Estimates, from a fitted model

# ML-estimated Debye temperature [K]; ML-estimated formation enthalpy [eV/atom]; ML-estimated atomic volume Ω [Å³/atom]; ML-estimated modulus of rigidity [gigapascals]
Ce2Re3Ge5 | 270 -0.50 18.53 63
SrAlFe | 240 -0.10 24.2 21.4
LiCaNi4 | 390 -0.18 14.05 49.4
La4P9Ru8 | 370 -1.07 17.41 73
SrInGe | 210 -0.53 27.5 24.9
Li4CaP2 | 560 -0.95 17.04 38.8
NbAsPt2 | 210 -0.61 15.76 55
Co0.6Mn1.4CrGa [F-43m, no. 216] | 420 -0.21 12.78 73
Ce2Rh3In | 220 -0.82 19.77 36.9
VAg | 310 0.17 15.48 50
SrCu2As1.63Sb0.37 | 230 -0.58 19.63 25.5
ClYS | 250 -2.52 26.2 18.4
Be3Sc0.95V0.05 | 790 -0.24 11.51 87
Co2Ir2O7 | 440 -0.99 10.37 77
LaOs4Sb11.4Sn0.6 | 270 -0.24 23.6 58
SrCo10As6 | 360 -0.34 13.74 67
YbV2Zn2 | 280 -0.13 17.47 41.1
Mg8Rh4Ta [Fd-3m, no. 227] | 320 -0.40 17.49 42.2
ZrPHO3 | 390 -2.52 13.14 30.5
BiCSeBr5 | 120 -0.30 30.5 6.6
NdPt4.5Au0.5 | 260 -0.61 17.73 75
Zr0.98Ce0.02C0.91 | 690 -1.05 13.43 162
BaFeMnBi2 [I4/mmm] | 170 -0.34 27.6 22.5
LaNi2P0.3Ge1.7 [I4/mmm] | 320 -0.74 16.96 48.0
DyCuW2O8 | 340 -2.40 12.46 44.2
YTiNb | 250 -0.02 22.1 28.6
Rb2Zn3SnAs4 | 230 -0.43 25.8 22.7
Lu0.9Sc0.1MnSi | 340 -0.63 17.54 66
Mo5GeB2 | 480 -0.36 12.71 139
Cu3PS [P4/nmm, no. 129] | 270 -0.23 14.53 37.3
HoGaTe | 220 -1.10 25.9 30.5
C3Sb7 | 200 0.42 22.1 20.8